UCs2S4 (space group I4/mmm) by ML-r²SCAN shifted to the HSE06 gap + SOC → threshold energy for direct absorption of 1 per micrometer 1.13 eV
TiKF4 (space group Pnma) by ML-r²SCAN+U shifted to the HSE06 gap → threshold energy for direct absorption of 1 per micrometer 4.33 eV
VBa2O4 (space group P21/c) by ML-r²SCAN+U shifted to the HSE06 gap → threshold energy for direct absorption of 1 per micrometer 2.66 eV
Ge6H20C25N2O5 (space group P21/c) by ML-r²SCAN+rVV10 shifted to the HSE06 gap → threshold energy for direct absorption of 1 per micrometer 3.12 eV
Pa2CdRa3O9 (space group P-3m1) by ML-r²SCAN shifted to the HSE06 gap + SOC → threshold energy for direct absorption of 1 per micrometer 5.17 eV
NaLi2LaI6 (space group P321) by ML-r²SCAN+rVV10 shifted to the HSE06 gap → threshold energy for direct absorption of 1 per micrometer 4.22 eV
Mg2TaPd3Sb3 (space group Cc) by ML-r²SCAN shifted to the HSE06 gap → threshold energy for direct absorption of 1 per micrometer 0.85 eV
RaLi4As2 (space group R-3m) by ML-r²SCAN shifted to the HSE06 gap → threshold energy for direct absorption of 1 per micrometer 1.76 eV